Calculated results with some random noise added

At the approximate HSE06 level, substitutional C on the O site paired with Ta at a site normally held by Zr at nearest-neighbour distance in baddeleyite (ZrO2) (remark: at or just beyond a band edge in HSE06) shows a -1/-2 level, VBM-referenced of 5.39 eV.

According to approximate HSE06, the C-on-Ga substitution and a single Fe atom replacing Ga side by side in wurtzite GaN has a transition level above valence band (+1/0) of 2.01 eV.

According to approximate HSE06, the nearest-neighbour configuration of an interstitial N atom and a single H interstitial in monoclinic HfO2 (remark: H_i–N_i(-2) can rearrange into a lower defect; the host may rearrange around H_i–N_i(-2); the host may rearrange around H_i–N_i(-4); H_i–N_i(-4) may not be converged; H_i–N_i can rearrange into a lower defect) has a ε(-2/-4) above the valence band maximum of 4.78 eV.

According to approximate HSE06, F on the O sublattice and the V_Al defect on neighbouring sites in α-Al2O3 has a transition level above valence band (-1/-2) of 2.09 eV.

At the approximate HSE06 level, a complex of C at a N site and Y on the Al site in wurtzite AlN in P63mc shows a +3/0 level relative to the VBM of 0.42 eV.

At the approximate HSE06 level, one F atom in place of a host C atom with a single As atom replacing Si as its nearest neighbour in 4H-SiC shows a location of ε(+2/+1) above the valence band edge of 2.06 eV.